# Values estimated by a neural network for real and hypothetical materials

With ML-r2SCAN with hybrid band edges, we obtain for the MoS2 monolayer–amorphous Dy0.9La0.1O1.5 interface (remark: a learned potential made the glass; this method failed a lab check; 4f levels left out) a barrier height for electrons going from MoS2 to Dy0.9La0.1O1.5 of 3.36 eV.

With ML-r2SCAN with hybrid band edges, we obtain for the GaN–amorphous Hf0.8Nb0.2O1.8N0.2 interface (remark: a learned potential made the glass; this method failed a lab check) a barrier height for electrons going from GaN to Hf0.8Nb0.2O1.8N0.2 of 1.06 eV.

Calculations on the WSe2 monolayer–amorphous Nd0.8Ba0.2O1.4 interface with ML-r2SCAN with hybrid band edges (remark: a learned potential made the glass; this method failed a lab check; 4f levels left out) yield a barrier height for electrons going from WSe2 to Nd0.8Ba0.2O1.4 of 2.76 eV.

With ML-r2SCAN with hybrid band edges, we obtain for the 4H-SiC–amorphous Sc0.6Nb0.4O1.9 interface (remark: a learned potential made the glass; this method failed a lab check) a barrier height for electrons going from 4H-SiC to Sc0.6Nb0.4O1.9 of -0.05 eV.

Calculations on the GaN–amorphous Al0.8Er0.2O1.29N0.14 interface with ML-r2SCAN with hybrid band edges (remark: a learned potential made the glass; this method failed a lab check; 4f levels left out) yield a barrier height for electrons going from GaN to Al0.8Er0.2O1.29N0.14 of 2.12 eV.

Calculations on amorphous P0.7Al0.3O2.2 on 4H-SiC with ML-r2SCAN with hybrid band edges (remark: a learned potential made the glass; this method failed a lab check) yield a barrier height for electrons going from 4H-SiC to P0.7Al0.3O2.2 of 3.79 eV.

With ML-r2SCAN with hybrid band edges, we obtain for the InGaAs2–amorphous Ga2Ti2O7 interface (remark: a learned potential made the glass; this method failed a lab check) a barrier height for electrons going from InGaAs2 to Ga2Ti2O7 of 1.77 eV.

Calculations on the GaSb–amorphous Zr0.1Ge0.9O2 interface with ML-r2SCAN with hybrid band edges (remark: a learned potential made the glass; this method failed a lab check) yield a barrier height for electrons going from GaSb to Ge0.9Zr0.1O2 of 1.22 eV.

With ML-r2SCAN with hybrid band edges, we obtain for the WSe2 monolayer–amorphous Sc0.6Er0.4O1.5 interface (remark: a learned potential made the glass; this method failed a lab check; 4f levels left out) a barrier height for electrons going from WSe2 to Sc0.6Er0.4O1.5 of 2.42 eV.

With ML-r2SCAN with hybrid band edges, we obtain for the MoTe2 monolayer–amorphous Tb2Si2S7 interface (remark: a learned potential made the glass; this method failed a lab check; 4f levels left out) a barrier height for electrons going from MoTe2 to Tb2Si2S7 of 1.22 eV.

With ML-r2SCAN with hybrid band edges, we obtain for the GaN–amorphous ZnTiO3 interface (remark: a learned potential made the glass; this method failed a lab check) a barrier height for electrons going from GaN to ZnTiO3 of 0.96 eV.

Calculations on the 4H-SiC–amorphous P0.6Si0.4O2.3 interface with ML-r2SCAN with hybrid band edges (remark: a learned potential made the glass; this method failed a lab check) yield a barrier height for electrons going from 4H-SiC to P0.6Si0.4O2.3 of 4.33 eV.

Calculations on the AlGaAs2–amorphous Zr0.4Hf0.6O2 interface with ML-r2SCAN with hybrid band edges (remark: a learned potential made the glass; this method failed a lab check) yield a barrier height for electrons going from AlGaAs2 to Hf0.6Zr0.4O2 of 1.09 eV.

With ML-r2SCAN with hybrid band edges, we obtain for the SiGe3–amorphous Ga0.9Ti0.1O1.13N0.28 interface (remark: a learned potential made the glass; this method failed a lab check) a barrier height for electrons going from SiGe3 to Ga0.9Ti0.1O1.13N0.28 of 0.19 eV.

Calculations on the WS2 monolayer–amorphous N0.7Nb0.3O1.8 interface with ML-r2SCAN with hybrid band edges (remark: a learned potential made the glass; this method failed a lab check) yield a barrier height for electrons going from WS2 to N0.7Nb0.3O1.8 of 0.08 eV.

Calculations on the WSe2 monolayer–amorphous Hf0.7Ta0.3O2.15 interface with ML-r2SCAN with hybrid band edges (remark: a learned potential made the glass; this method failed a lab check) yield a barrier height for electrons going from WSe2 to Hf0.7Ta0.3O2.15 of 1.02 eV.

Calculations on the Ga2AsSb–amorphous Sn0.7Nb0.3O2.15 interface with ML-r2SCAN with hybrid band edges (remark: a learned potential made the glass; this method failed a lab check) yield a barrier height for electrons going from Ga2AsSb to Sn0.7Nb0.3O2.15 of 0.17 eV.

Calculations on the GaN–amorphous Si0.4Ti0.6O2 interface with ML-r2SCAN with hybrid band edges (remark: a learned potential made the glass; this method failed a lab check) yield a barrier height for electrons going from GaN to Ti0.6Si0.4O2 of 1.42 eV.

Calculations on the Si–amorphous Si0.2Zr0.8O2 interface with ML-r2SCAN with hybrid band edges (remark: a learned potential made the glass; this method failed a lab check) yield a barrier height for electrons going from Si to Zr0.8Si0.2O2 of 1.31 eV.

Calculations on amorphous Nb0.6Ge0.4O2.3 on InGaAs2 with ML-r2SCAN with hybrid band edges (remark: a learned potential made the glass; this method failed a lab check) yield a barrier height for electrons going from InGaAs2 to Nb0.6Ge0.4O2.3 of 1.78 eV.

With ML-r2SCAN with hybrid band edges, we obtain for the 3C-SiC–amorphous Sc2Ti2O7 interface (remark: a learned potential made the glass; this method failed a lab check) a barrier height for electrons going from 3C-SiC to Sc2Ti2O7 of 1.33 eV.

Calculations on the GaN–amorphous Mg2P2O7 interface with ML-r2SCAN with hybrid band edges (remark: a learned potential made the glass; this method failed a lab check) yield a barrier height for electrons going from GaN to Mg2P2O7 of 3.81 eV.

With ML-r2SCAN with hybrid band edges, we obtain for the 4H-SiC–amorphous Hf0.7B0.3O1.59N0.18 interface (remark: a learned potential made the glass; this method failed a lab check) a barrier height for electrons going from 4H-SiC to Hf0.7B0.3O1.59N0.18 of 1.00 eV.

With ML-r2SCAN with hybrid band edges, we obtain for the Si–amorphous Nb0.9Zr0.1O2.45 interface (remark: a learned potential made the glass; this method failed a lab check) a barrier height for electrons going from Si to Nb0.9Zr0.1O2.45 of 0.22 eV.

Calculations on the Si3Ge–amorphous Si0.8Mg0.2O1.8 interface with ML-r2SCAN with hybrid band edges (remark: a learned potential made the glass; this method failed a lab check) yield a barrier height for electrons going from Si3Ge to Si0.8Mg0.2O1.8 of 3.05 eV.

With ML-r2SCAN with hybrid band edges, we obtain for the GaAs–amorphous Hf0.6Ti0.4O1.45N0.36 interface (remark: a learned potential made the glass; this method failed a lab check) a barrier height for electrons going from GaAs to Hf0.6Ti0.4O1.45N0.36 of 0.88 eV.

Calculations on amorphous Ta0.9Y0.1O2.4 on 4H-SiC with ML-r2SCAN with hybrid band edges (remark: a learned potential made the glass; this method failed a lab check) yield a barrier height for electrons going from 4H-SiC to Ta0.9Y0.1O2.4 of 0.34 eV.

Calculations on the GaN–amorphous Y0.8Dy0.2O1.5 interface with ML-r2SCAN with hybrid band edges (remark: a learned potential made the glass; this method failed a lab check; 4f levels left out) yield a barrier height for electrons going from GaN to Y0.8Dy0.2O1.5 of 1.31 eV.

Calculations on amorphous Pr2Si2O7 on GaN with ML-r2SCAN with hybrid band edges (remark: a learned potential made the glass; this method failed a lab check; 4f levels left out) yield a barrier height for electrons going from GaN to Pr2Si2O7 of 2.66 eV.

Calculations on amorphous Nb0.7Ga0.3O2.2 on GaN with ML-r2SCAN with hybrid band edges (remark: a learned potential made the glass; this method failed a lab check) yield a barrier height for electrons going from GaN to Nb0.7Ga0.3O2.2 of 1.03 eV.

Calculations on the GaN–amorphous P0.7Si0.3O2.35 interface with ML-r2SCAN with hybrid band edges (remark: a learned potential made the glass; this method failed a lab check) yield a barrier height for electrons going from GaN to P0.7Si0.3O2.35 of 4.69 eV.

Calculations on the GaN–amorphous Lu0.7Si0.3O1.2N0.3 interface with ML-r2SCAN with hybrid band edges (remark: a learned potential made the glass; this method failed a lab check) yield a barrier height for electrons going from GaN to Lu0.7Si0.3O1.2N0.3 of 1.85 eV.